Machine-learning estimates, not calculations

4H-SiC (P63mc), single F interstitial paired with an extra Na atom between lattice sites at nearest-neighbour distance by surrogate HSE06 (remark: shallow levels aren't counted) -> ε(+2/0) − E_V 0.57 eV
monoclinic ZrO2, Sn on the Zr sublattice as a nearest neighbour of C occupying one O site by ML-predicted HSE06 (remark: shallow levels aren't counted) -> (+6/+4) level measured from the valence band maximum 1.97 eV
diamond cubic Si (Fd-3m), Cu at an interstitial site directly beside the O interstitial by surrogate HSE06 (remark: shallow levels aren't counted) -> transition level for +1/0 relative to the VBM 1.07 eV
baddeleyite-type HfO2, Sc atom occupying a Hf site beside Ag replacing a Hf atom by ML-HSE06 (remark: shallow levels aren't counted) -> 0/-1 thermodynamic level (from VBM) 0.86 eV
sapphire (Al2O3), Cu substituting for Al paired with Si substituting for O by surrogate HSE06 (remark: shallow levels aren't counted) -> transition level above valence band (+6/+5) 0.3 eV